(0 0 1)-oriented Rb2CuP surface (space group Cmcm)
functional: ML-r2SCAN+rVV10
tensile surface stress averaged over directions: 0.45 N/m

(1 0 3)-oriented Al2Pd surface (space group I4/mmm)
functional: ML-r2SCAN
tensile surface stress averaged over directions: 1.47 N/m

(1 1 4)-oriented MgSO4 surface (space group I41/a)
functional: ML-r2SCAN
tensile surface stress averaged over directions: 1.27 N/m

(0 1 0)-oriented Sr2IrSi3 surface (space group Fmmm)
functional: ML-r2SCAN
tensile surface stress averaged over directions: 0.10 N/m